ML-r2SCAN predicts that ordered NaLiTe0.5Se0.5 (Pnma, No. 62) has a bulk modulus B0 of 26.5 GPa.

ML-r2SCAN gives a (101) slab of MgSi2O5 (C2/c, No. 15) (from the bulk band edges) an ionization potential of 7.73 eV.

ML-r2SCAN predicts that amorphous Si-La-O-N (cation ratio Si:La = 61:39, N/(N+O) = 0.53) (remark: a learned potential made the glass) has a static dielectric constant ε0 of 15.8.

ML-r2SCAN predicts that ZnNaHP2O7 (P-1, No. 2) (at 300 kelvin) has an isotopically pure κph of 1.95 W/(m·K).

ML-r²SCAN+rVV10 with HSE06 band edges gives a Br substitutional on Se (BrSe) in CdAg2SiTeSe3 (Cm, No. 8) (remark: further charges may be stable) a (1+/0) defect level above the top of the valence band of 1.14 eV.

ML-r2SCAN predicts that Zr16InLu15O56 (C2, No. 5) has a formation energy from the elements of -3.73 eV per atom.

ML-HSE06 gives Cs2Rb4Co3S6 (Ibam) a predicted electronic band gap of 2.97 eV.

ML-r2SCAN gives the (001) surface of Mn6V3ZnAs2 (P4/nmm) a surface energy per unit area of 0.92 J m⁻².

ML-PBEsol predicts that Ag5Cu3AlNb (P-6m2, No. 187) has an intrinsic resistivity at 300 K of 15.3 μΩ cm.

ML-r²SCAN+rVV10 predicts that a Hf(0001) coating on HfN(110) (rock salt type) (remark: this method failed a lab check) has a work of separation (WoS) of 4.13 J m⁻².

ML-r²SCAN+U and HSE06 predicts that PdNiLiF5 (Imma, No. 74) has a static dielectric constant κ of 5.04.

ML-r²SCAN+rVV10 gives PuKH2Br8 (P-1, No. 2) (at 300 kelvin) an isotopically pure κph of 0.39 W/(m·K).

ML-r2SCAN predicts that HoCo3BIr (P31m, No. 157) has an ωp of 2.44 eV.

ML-r²SCAN with HSE06 band edges predicts that a Li substitutional on Zn (LiZn) in orthorhombic copper zinc silicon selenide (remark: further charges may be stable) has a (0/1−) defect level above the top of the valence band of 0.06 eV.

ML-r²SCAN+rVV10 predicts that Pnma BaCO3(001) on P42/nmc ZrO2(100) (remark: this method failed a lab check) has a work of interfacial separation of 1.15 J m⁻².

ML-r²SCAN+rVV10 with HSE06 band edges predicts that Cmc21 Bi2GeO5(110) with a Pm-3m YAg(100) overlayer (remark: this method failed a lab check) has a Schottky barrier Φn of 0.34 eV.

ML-r²SCAN+U predicts that Mg2CuO3 (Immm, No. 71) has a bulk modulus B0 of 165 GPa.

ML-r2SCAN predicts that a (001) slab of GaY6Te5 (C2/m, No. 12) has a vacuum work function of 3.38 eV.

ML-r²SCAN+rVV10 gives 1L-TiS3 in contact with Cr(100) an unrelaxed work of adhesion of 6.44 J m⁻².

ML-r2SCAN gives InPtRuTi (I-4m2, No. 119) an ωp of 4.44 eV.

ML-r²SCAN+rVV10 predicts that amorphous Si-Zr-Mg-O-N (cation ratio Si:Zr:Mg = 60:32:8, N/(N+O) = 0.36) (remark: a learned potential made the glass) has a mass density (ρ) of 3.69 g/cm^3.

ML-r²SCAN+rVV10 gives 1L-PdSe2 in contact with TaS2 an unrelaxed work of adhesion of 0.31 J m⁻².

ML-r²SCAN+rVV10 gives a (100) slab of Cu3CoLa4 (Pm, No. 6) a surface energy per unit area of 0.98 J m⁻².

ML-r2SCAN predicts that NpRbO4 (P21/c, No. 14) has an ε_inf of 3.72.

ML-r²SCAN+rVV10 gives 1L-SnSe2 in contact with VSe2 an unrelaxed work of adhesion of 0.25 J m⁻².

ML-r²SCAN+rVV10 gives Ca2SrCsH7 (P4/mmm, No. 123) a bulk modulus B0 of 29.0 GPa.

ML-r²SCAN+rVV10 gives Rb3Ta2As4S17 (C2) an electron band mass of 2.8 m0.

ML-r2SCAN gives Sc8Si7GePt16 (P63mc) a bulk modulus B0 of 180 GPa.

ML-r²SCAN+rVV10 gives a (130) slab of TlSc4S2 (Cmcm, No. 63) a surface energy per unit area of 1.07 J m⁻².

ML-HSE06+SOC gives an InP/AlAsSb (Sb content 37.5%) heterostructure, strained to GaAs (001) (remark: this method failed a lab check) a CBO (AlAs0.625Sb0.375 relative to InP) of 0.26 eV.

ML-r2SCAN predicts that Mn3CoZn4O12 (P-1, No. 2) has a shear modulus G of 88 GPa.

ML-r2SCAN predicts that the (103) surface of CaLa2Mg (Immm) has a surface energy per unit area of 0.71 J m⁻².